A fitted model's guesses

We ran ML-DFT-r2SCAN on BaMnIrP2 in I-4m2 and found that its G is 41 GPa.
When Cs2CaPdSe in I-4m2 (temperature: 300) is calculated with ML-r²SCAN+rVV10, the r2SCAN-BTE orientationally averaged lattice thermal conductivity at 300 K in the isotopically pure limit is 0.6 W/(m·K).
We ran ML-r²SCAN+rVV10 with HSE06 band edges on P42/mcm AgTaF6(001) on R-3m Ge4As2Te7(0001) and found that its valence-band edge of AgTaF6 above that of Ge4As2Te7 is -2.9 eV.
We ran ML-r²SCAN+rVV10 with HSE06 band edges on monolayer WS2 contacted by Cr(110) (remark: this method failed a lab check) and found that its electron Schottky barrier is 0.8 eV.
When P in Al at 850 K is calculated with ML-DFT-r2SCAN, the grain boundary segregation free energy is -0.6 eV.
We ran ML-DFT-r2SCAN on a dilute solid solution of aluminum in face-centered cubic gold and found that its solution energy referenced to the solute's elemental chemical potential is -0.8 eV.
When Al2Te2O7 in C2/c is calculated with ML-DFT-r2SCAN, the clamped-ion permittivity ε∞ computed with the r2SCAN functional is 3.6.
We ran ML-r²SCAN+rVV10 with HSE06 band edges on the F-43m ZnS(110)/P-3m1 BaMg2Sb2(0001) interface and found that its valence-band edge of ZnS above that of BaMg2Sb2 is -1.5 eV.